Output of a DFT surrogate:

With ML-DFT (r2SCAN), we obtain for a (1 1 2)-oriented surface of AcPdSi3 (I4mm, tetragonal) a H adsorption energy (r2SCAN) of -0.3 eV.
Calculations on AtBi2LaO4 (P2_1/c, monoclinic) (at T = 300 K) with ML-DFT (r2SCAN) yield a phonon thermal conductivity of the isotopically pure crystal of 2.4 W m-1 K-1.
Calculations on GaPd6Sn2 (P-62m, hexagonal) with ML-DFT (r2SCAN) yield a ΔE_f of -0.5 eV atom⁻¹.
With ML-DFT (r2SCAN), we obtain for Rh4Sn6Sr (I-42m, tetragonal) an elastic shear modulus of 56 GPa.
Calculations on the interface of Si0.375Ge0.5Sn0.125 with MgS0.9375Te0.0625 on Si(001) with ML-HSE06 with spin–orbit coupling (remark: this method failed a lab check) yield a conduction band step from the first layer to the second layer of 0.4 eV.
With ML-r2SCAN+rVV10, we obtain for AsBiK4Rb2 (P-6m2, hexagonal) a hole effective mass of 3.0 m_0.
With ML-r2SCAN with hybrid band edges, we obtain for amorphous Hf0.8B0.2O1.9 on a silicon substrate (remark: a learned potential made the glass; this method failed a lab check) a ΔE_c (insulator minus the semiconductor) of 1.7 eV.
Calculations on In2O2Sn (P-3, trigonal) with ML-r2SCAN+rVV10 yield a ΔE_f of -1.2 eV atom⁻¹.
Calculations on F-43m ZnTe(100) on Pnma LaAsTe(101) with ML-r2SCAN+rVV10 (remark: this method failed a lab check) yield an interfacial work of separation of 0.6 J m-2.
Calculations on Na vacancy in BNaPtS3 (P212121) with ML-hybrid DFT (HSE06) (remark: further charges may be stable) yield a (0/-) CTL above the VBM of 0.2 eV.
With ML-DFT (r2SCAN), we obtain for B2GdO6Rb3 (P-1, triclinic) a hole effective mass of 7 m_0.
With ML-DFT (r2SCAN), we obtain for C4PbTi4 (I4/m, tetragonal) (remark: without LO-TO splitting) a highest phonon wavenumber at q = 0 (without LO–TO splitting) of 746 cm-1.
Calculations on the interface of gallium phosphide with Al0.875Ga0.125As0.9375Sb0.0625 on GaAs(110) with ML-HSE06 with spin–orbit coupling (remark: this method failed a lab check) yield a valence band step from the second layer to the first layer of 0.0 eV.
With ML-DFT (PBEsol), we obtain for the (101) surface of Zr5O3 (Imm2) an E_vac − E_F of 3.2 eV.
With an ML model of a dielectric-dependent hybrid with spin–orbit coupling, we obtain for the interface of β-Al1.5In0.25Ga0.25O3 with β-Al1.25Ga0.75O3 on β-Ga2O3(001) (remark: this method failed a lab check) a conduction band step from the first layer to the second layer of 0.2 eV.
Calculations on amorphous LaSiON (24.9 at.% La, 15.3 at.% Si, 43.7 at.% O and 16.2 at.% N) with an ML model of a learned potential yield a mass density ρ_m of 5.2 g/cm3.
Calculations on the interface of InP0.5625Sb0.4375 with In0.375Al0.625As0.5Sb0.5 on InP0.5625Sb0.4375(110) with ML-HSE06 with spin–orbit coupling (remark: this method failed a lab check) yield a valence band step from the second layer to the first layer of 0.0 eV.
Calculations on a (0 1 0)-oriented surface of Si3Y5 (C2/m, monoclinic) with ML-DFT (r2SCAN) yield an E_surf of 1.3 J m-2.
With ML-r2SCAN+rVV10, we obtain for amorphous In82K18 oxide (remark: a learned potential made the glass) a formation energy per atom of -1.8 eV atom⁻¹.
With ML-DFT (r2SCAN), we obtain for an isolated Pd impurity in body-centered cubic Ni a heat of solution with respect to the pure elemental solute of 0.4 eV.
Calculations on a F vacancy in BaF2 (Fm-3m, cubic) with ML-r2SCAN with HSE06 band edges (remark: further charges may be stable) yield a (0/-) CTL above the VBM of 8.4 eV.
With ML-r2SCAN on a learned potential's paths, we obtain for O migration by the interstitial mechanism in CaZn7O8 (P3m1) (path: the easiest) a migration barrier of 1.0 eV.
With ML-DFT (r2SCAN), we obtain for AgPt2Y2 (P4/mbm, tetragonal) an estimated energy gap of 0.0 eV.
Calculations on Ni on Al's site in Al4B6O15 (R3) with ML-r2SCAN with HSE06 band edges (remark: further charges may be stable) yield a (+/0) CTL above the VBM of 1.4 eV.
With ML-r2SCAN+rVV10, we obtain for C4H6Ag2F6O7S2 (P-1, triclinic) a hole effective mass of 9 m_0.
Calculations on amorphous Si67La23Al10 oxide with ML-DFT (r2SCAN) (remark: a learned potential made the glass) yield a formation energy per atom of -3.1 eV atom⁻¹.
Calculations on AgCe2Cs2LiSe6 (C2/m, monoclinic) with ML-DFT (r2SCAN) yield a hole effective mass of 2.5 m_0.
Calculations on vanadium (110) on a ditantalum silicide (101) substrate with ML-r2SCAN+rVV10 (remark: this method failed a lab check) yield an interfacial work of separation of 4.9 J m-2.
With ML-RPBE, we obtain for the (101) surface of BaRhGa6 (P4/mmm) a ΔE_H (RPBE) of -0.2 eV.
With ML-r2SCAN+rVV10 with HSE06 band edges, we obtain for Fm-3m CaF2(110) on F-43m InP(100) a valence band step from the substrate to the film of -5.2 eV.
Calculations on a (0001)-oriented surface of HfMnNi6 (P6_3/mmc, hexagonal) with ML-DFT (r2SCAN) yield an E_vac − E_F of 4.7 eV.
With ML-DFT (r2SCAN), we obtain for amorphous Ge25Te34Se41 (remark: a learned potential made the glass) a static relative permittivity of 14.